## MgRb₄Ge₃Sb₄Br₂₄ [No. 54]
ML-r2SCAN+rVV10 results
estimated band gap: 2.11 eV

## CaPd2Zn2 [P4/mmm]
ML-DFT (r2SCAN) results
estimated band gap: 0.00 eV